Machine-learning estimates, not calculations

When Pt₃Sn(111) on a rutile-type OsO₂(110) substrate is calculated with ML-r²SCAN+rVV10 (remark: this method has passed no lab check, and failed one on pairs that react), the work of separation W_sep is 2.1 J/m^2. We ran ML-r²SCAN+rVV10 on P63/mcm Mn5Ge3(10-10) on P4/mmm NbIr(101) and found that its work of separation W_sep is 3.5 J/m^2. We ran ML-r²SCAN+rVV10 on a film of tetragonal V₃B₂(201) on hexagonal NbN(10-10) and found that its work of separation W_sep is 3.8 J/m^2. When a film of cubic TiW(111) [bcc (111)] on tetragonal TiGa₃(001) is calculated with ML-r²SCAN+rVV10, the work of separation W_sep is 3.7 J/m^2. We ran ML-r²SCAN+rVV10 on a film of α-ZnAl₂S₄(100) on rhombohedral B(01-12) and found that its work of separation W_sep is 2.9 J/m^2. When a film of cubic Laves phase ScNi₂(110) on bcc Cr(110) is calculated with ML-r²SCAN+rVV10, the work of separation W_sep is 4.3 J/m^2. We ran ML-r²SCAN+rVV10 on a film of tetragonal TiGa₃(001) on tetragonal CuInS₂(110) (remark: this method failed a lab check: work of separation) and found that its work of separation W_sep is 1.7 J/m^2. We ran ML-r²SCAN+rVV10 on P6/mmm YCu5(0001) on P63/mmc Lu(10-10) and found that its work of separation W_sep is 3.2 J/m^2. We ran ML-r²SCAN+rVV10 on I-4 Zr3Te(110) on Fm-3m Ag(100) and found that its work of separation W_sep is 2.7 J/m^2. We ran ML-r²SCAN+rVV10 on a film of α-Al(110) on rhombohedral Ni₃S₂(10-11) and found that its work of separation W_sep is 1.8 J/m^2. We ran ML-r²SCAN+rVV10 on a film of NaCl-type ErAs(100) on monoclinic CuAl(10-1) and found that its work of separation W_sep is 1.7 J/m^2. We ran ML-r²SCAN+rVV10 on a film of orthorhombic YSi(001) on orthorhombic PdSi(101) and found that its work of separation W_sep is 2.1 J/m^2. We ran ML-r²SCAN+rVV10 on I4/mmm NbPd3(112) on Fm-3m YB12(110) and found that its work of separation W_sep is 3.9 J/m^2. We ran ML-r²SCAN+rVV10 on a film of tetragonal FePt(001) on body-centered cubic V(100) and found that its work of separation W_sep is 5.3 J/m^2. We ran ML-r²SCAN+rVV10 on a film of cubic HfW₂(100) on face-centered cubic Pd(110) and found that its work of separation W_sep is 5.8 J/m^2. We ran ML-r²SCAN+rVV10 on a film of anti-ThCr2Si2-type Gd₂BiO₂(103) on cubic VH₂(111) and found that its work of separation W_sep is 1.1 J/m^2. We ran ML-r²SCAN+rVV10 on I41/a SrMoO4(112) on Immm Sr2PdO3(001) and found that its work of separation W_sep is 0.8 J/m^2. We ran ML-r²SCAN+rVV10 on P4/mmm TaRu(110) on F-43m Li2AgSb(100) (remark: this method failed a lab check: work of separation) and found that its work of separation W_sep is 2.1 J/m^2. We ran ML-r²SCAN+rVV10 on a film of bcc Cs(110) on tetragonal Sn(101) and found that its work of separation W_sep is 0.8 J/m^2. When a film of A15 Cr₃Si(100) on cubic LaPd₃(110) is calculated with ML-r²SCAN+rVV10, the work of separation W_sep is 3.5 J/m^2. When a film of cubic ZrOS(100) on cubic SiGe(110) is calculated with ML-r²SCAN+rVV10, the work of separation W_sep is 1.7 J/m^2. When a film of β-Co(111) on high-temperature hexagonal BaAl₂O₄(0001) is calculated with ML-r²SCAN+rVV10 (remark: this method failed a lab check: work of separation), the work of separation W_sep is 1.2 J/m^2. When a film of rhombohedral GaBO₃(10-11) on rhombohedral B(10-11) is calculated with ML-r²SCAN+rVV10, the work of separation W_sep is 2.1 J/m^2. When I4/mmm Th2N2Te(101) on Fm-3m TbN(100) is calculated with ML-r²SCAN+rVV10, the work of separation W_sep is 1.1 J/m^2.